Estimates for ideal, clean interfaces

crystal, theory, work of separation W_sep [J/m²]
Fd-3m LaRu2(100) on Im-3m Ta(110), surrogate r2SCAN+rVV10, 4.26